# Values estimated by a neural network for possibly hypothetical materials

ML-r2SCAN run on CsKSb₂O₅(110) (P4₃22, No. 95) finished: E_vac − E_VBM = 4.05 eV
ML-r2SCAN run on Pr2MgY3Al4 (Pmmn) finished: E_f = -0.38 eV/atom
ML-r2SCAN run on TiPd₄Zn₃(001) (P2₁, No. 4) finished: surface energy γ = 1.33 J m-2
ML-r2SCAN run on Ta₀.₅₅Al₀.₂₇Hf₀.₁₈O₂.₁₄ glass (remark: a learned potential made the glass) finished: εs = 15.0
ML-r2SCAN run on BiSb₇(PO₄)₈ (Cm, No. 8) finished: estimated band gap Eg = 4.07 eV
ML-r2SCAN run on a-Al₂O₃ with a crystalline Mo₃Ru overlayer (remark: a learned potential made the glass; this method failed a lab check) finished: effective gate work function φm,eff = 4.35 eV
ML-r2SCAN run on Si₀.₅₉Ti₀.₃₆Y₀.₀₅O₁.₉₇₅ glass (remark: a learned potential made the glass) finished: form. energy = -2.99 eV/atom
ML-r2SCAN+rVV10 run on Ti₀.₇₆B₀.₂₄O₁.₈₈ glass (remark: a learned potential made the glass) finished: energy of formation from the elements = -3.10 eV/atom